Surrogate-model predictions

surrogate r2SCAN+rVV10 predicts that Fm-3m Co(100) on F-43m AlSb(110) (remark: this method failed a lab check: work of separation) has an interfacial work of separation of 2.2 J m-2.
surrogate r2SCAN+rVV10 gives the Ni(100) (Fm-3m)/LaSb<sub>5</sub>O<sub>12</sub>(10-14) (R-3m) interface (remark: this method failed a lab check: work of separation) an interfacial work of separation of 1.98 J m-2.
surrogate r2SCAN+rVV10 predicts that P4/mmm MnPt(001) on Fm-3m KCl(100) (remark: this method failed a lab check: work of separation) has an interfacial work of separation of 0.5 J m-2.
surrogate r2SCAN+rVV10 predicts that the ZrC(100) (Fm-3m)/LaSb(100) (Fm-3m) interface has an interfacial work of separation of 1.59 J m-2.
surrogate r2SCAN+rVV10 gives Pm-3m NbIr3(100) on Fd-3m YRh2(110) an interfacial work of separation of 4.47 J m-2.
surrogate r2SCAN+rVV10 gives the Cu<sub>3</sub>Sn(021) (Pmmn)/TaNi<sub>3</sub>(010) (Pmmn) interface an interfacial work of separation of 3.56 J m-2.
surrogate r2SCAN+rVV10 predicts that Pm-3m PrCd(110) on Fd-3m PrPt2(110) has an interfacial work of separation of 2.84 J m-2.
surrogate r2SCAN+rVV10 predicts that the TiB(001) (Pnma)/Nb(110) (Im-3m) interface has an interfacial work of separation of 4.64 J m-2.